(10-11)-oriented Ti3CCo2 surface (P-3m1, no. 164)
functional: ML-DFT-r2SCAN
work function φ: 3.52 eV

NbLi2RbSe4 (I-42m, no. 121)
functional: ML-HSE06+D3
predicted energy gap: 2.46 eV

Ga2SiTe (I-42d), Te on Si's site, in the growth that favours it most
functional: ML-r2SCAN+rVV10 with HSE06 band edges
remark: further charges may be stable
formation energy with the Fermi level at midgap: 1.32 eV

LaGaO3/LaAl0.75Y0.25O3 on KTa0.5Nb0.5O3(001)
functional: an ML model of a dielectric-dependent hybrid + SOC
remark: this method failed a lab check
conduction band lineup (LaAl0.75Y0.25O3 measured from LaGaO3): 0.78 eV

HfGdC2 (P4_12_12, no. 92)
functional: ML-DFT-r2SCAN
predicted energy gap: 0.00 eV

SrMn4P2 (Cmmm)
functional: ML-DFT-r2SCAN
rigidity modulus: 41.5 GPa

Ta2ScTlO8 (P-3m1, no. 164)
functional: ML-DFT-r2SCAN
static dielectric constant ε_0: 14.0

cubic PdCu3(110) on tetragonal AlInP2(112) [zincblende (110)], fit 3
functional: ML-r2SCAN+rVV10 with HSE06 band edges
remark: this method failed a lab check
electron injection barrier: 1.12 eV

YInGeSe4 (Pccm)
functional: ML-r2SCAN+rVV10
remark: without LO-TO splitting
highest Γ-point phonon frequency: 259 cm-1

(31-1)-oriented VIr2O7 surface (C2/c, no. 15)
functional: ML-DFT-r2SCAN
work function φ: 6.47 eV

BiB2O4F (P32), Sn on Bi's site
functional: ML-r2SCAN with HSE06 band edges
remark: further charges may be stable
(0/-) level relative to the valence band maximum: 2.67 eV

Ba2MgB2O6 (R-3m, no. 166)
functional: ML-r2SCAN+rVV10
predicted energy gap: 5.42 eV

Ti2SrF10 (C2/c, no. 15)
functional: ML-DFT-r2SCAN
conduction-band effective mass: 7.6 m_0

CaZn2Ti2O7 (Imm2), (101) surface
functional: ML-DFT-r2SCAN
specific surface energy: 1.08 J/m2

(100)-oriented TiC surface (Fm-3m, no. 225)
functional: ML-DFT (LDA)
specific surface energy: 2.02 J/m2

film of Si0.6P0.4O2.2 on SiGe3
functional: ML-r2SCAN with hybrid band edges
remark: a learned potential made the glass; this method failed a lab check
CBO (Si0.6P0.4O2.2 relative to SiGe3): 4.03 eV

NiCa2C4 (Ibam, no. 72)
functional: ML-DFT-r2SCAN
Drude plasma energy ħΩ_p: 1.16 eV

amorphous SiO2–HfO2 dielectric stack incorporating a layer of P–Th–O with cation fractions of 50% P and 50% Th
functional: ML-DFT-r2SCAN
remark: a learned potential made the glass; this method failed a lab check; the HfO2 is largely crystalline
threshold voltage shift ΔV_th: -0.425 V

ZnCdSeTe (R3m, no. 160)
functional: ML-DFT-r2SCAN
conduction-band effective mass: 0.103 m_0

SrAgSeF (P4/nmm), Co on Sr's site
functional: an ML model of the study of a defect (r2SCAN+rVV10, against HSE06's band edges)
remark: further charges may be stable
formation energy of the defect with the Fermi level at mid-gap, under growth conditions that favour it: 1.76 eV

Mg6YSi2 (P4/mmm, no. 123)
functional: ML-DFT-r2SCAN
predicted energy gap: 0.00 eV

interface of β-(AlxGa1−x)2O3 (x = 0.25) with β-(AlxGa1−x)2O3 (x = 0.625), strained to β-Al0.75In0.25GaO3 (010)
functional: an ML model of a dielectric-dependent hybrid + SOC
remark: this method failed a lab check
conduction band lineup (β-Al1.25Ga0.75O3 measured from β-Al0.5Ga1.5O3): 0.81 eV

PdSnFe3 (Pm-3m, no. 221)
functional: ML-DFT-r2SCAN
remark: without LO-TO splitting
highest Γ-point phonon frequency: 257 cm-1

Sc5NbNi4GeB2 (I4/mcm)
functional: ML-DFT-PBEsol
B_0: 132 GPa

Cu2Pd13 (P-1, no. 2)
functional: ML-DFT-r2SCAN
rigidity modulus: 51 GPa

Fm-3m CoSi2(110) on F-43m AlSb(110)
functional: ML-r2SCAN+rVV10 with HSE06 band edges
remark: this method failed a lab check
electron injection barrier: 0.87 eV

Al4SiMo24Ir3 (Immm, no. 71)
functional: ML-DFT-r2SCAN
rigidity modulus: 123 GPa

TiB2 deposited on ZnS(110)
functional: ML-r2SCAN with HSE06 band edges
remark: this method failed a lab check
electron injection barrier: 1.24 eV

interface of ZnxCd1−xSe (x = 0.375) with InxGa1−xP (x = 0.875), strained to InP (110)
functional: ML-HSE06 + SOC
remark: this method failed a lab check
conduction band lineup (In0.875Ga0.125P measured from Zn0.375Cd0.625Se): 0.10 eV

amorphous Sn62Ga27Si11 oxide
functional: ML-DFT-r2SCAN
remark: a learned potential made the glass
total dielectric constant (electronic + ionic): 12.7

ZnAt2 (P4_2/nmc, no. 137)
functional: ML-HSEsol
remark: without LO-TO splitting
highest Γ-point phonon frequency: 175 cm-1

Co7BeTa4 (P6_3/mmc, no. 194)
functional: ML-DFT-r2SCAN
formation energy per atom: -0.15 eV/atom